- PtS2O7 (space group P21/c), (021) surface, from the bulk band edges: ML-DFT-r2SCAN ionization energy 7.95 eV
- Gd2W4O15 (space group P-1), (001) surface, from the bulk band edges: ML-DFT-r2SCAN ionization energy 8.75 eV
- orthorhombic GdCuS$_{2}$ (001) surface (space group Pnma), from the bulk band edges: ML-DFT-r2SCAN ionization energy 5.63 eV
- orthorhombic Rb$_{6}$Mn$_{6}$W$_{3}$O$_{8}$F$_{26}$ (111) surface (space group Cmmm), from the bulk band edges: ML-DFT-r2SCAN ionization energy 5.54 eV
- Li2WO4 (space group R-3), (11-20) surface, from the bulk band edges: ML-DFT-HSE06 ionization energy 9.12 eV
- HoP5 (space group P21/m), (100) surface, from the bulk band edges: ML-DFT-HSE06 (remark: 4f levels left out) ionization energy 5.03 eV
- triclinic Rb$_{8}$ZnCuSn$_{4}$O$_{14}$ (1$\bar{2}$1) surface (space group P$\bar{1}$), from the bulk band edges: ML-DFT-HSE06 ionization energy 4.86 eV
- CaRe(PO4)2 (space group C2/m), (11-1) surface, from the bulk band edges: ML-DFT-HSE06 ionization energy 7.28 eV
- orthorhombic RaZnO$_{2}$ (130) surface (space group Cmcm), from the bulk band edges: ML-DFT-HSE06 ionization energy 4.40 eV
- (10-10) BaBeMo2O8 surface (space group P-3m1), from the bulk band edges: ML-DFT-HSE06 ionization energy 10.00 eV
- HgGa4As4Se (space group R3m), (11-20) surface, from the bulk band edges: ML-DFT-HSE06 ionization energy 5.34 eV
- LaB3S6 (space group P21/m), (10-1) surface, from the bulk band edges: ML-r2SCAN+rVV10 ionization energy 5.82 eV
- rhombohedral ordered Ba$_{0.375}$Ca$_{0.625}$Te (10$\bar{1}$1) surface (space group R$\bar{3}$m), from the bulk band edges: ML-r2SCAN+rVV10 ionization energy 4.51 eV
- BaMg2P2 (space group P-3m1), (0001) surface, from the bulk band edges: ML-DFT-HSE06 ionization energy 4.12 eV
- MgNiCoF6 (space group P-31c), (11-20) surface, from the bulk band edges: ML-r2SCAN+U ionization energy 7.61 eV
- rhombohedral La$_{4}$As$_{3}$PO$_{16}$ (01$\bar{1}$2) surface (space group R$\bar{3}$), from the bulk band edges: ML-DFT-HSE06 ionization energy 7.86 eV
- Pd3SnP16F48 (space group R3m), (0001) surface, from the bulk band edges: ML-DFT-HSE06 ionization energy 7.22 eV
- PaO2F (space group P3m1), (0001) surface, from the bulk band edges: ML-DFT-r2SCAN ionization energy 8.07 eV
- Cs2KTlBi2 (space group C2/c), (22-1) surface, from the bulk band edges: ML-r2SCAN+rVV10 ionization energy 2.73 eV
- hexagonal InSiPS (0001) surface (space group P6$_{3}$mc), from the bulk band edges: ML-r2SCAN+rVV10 ionization energy 5.32 eV
- SiO2 (space group I41/amd), (001) surface, from the bulk band edges: ML-DFT-r2SCAN ionization energy 9.11 eV
- triclinic SrMo$_{2}$O$_{5}$ (010) surface (space group P$\bar{1}$), from the bulk band edges: ML-r2SCAN+U ionization energy 4.27 eV
- rhombohedral CaMn(LaO$_{3}$)$_{2}$ (10$\bar{1}$1) surface (space group R$\bar{3}$), from the bulk band edges: ML-DFT-HSE06 ionization energy 4.28 eV
- Cs2TiTeS2 (space group Cmcm), (112) surface, from the bulk band edges: ML-r2SCAN+rVV10 ionization energy 4.17 eV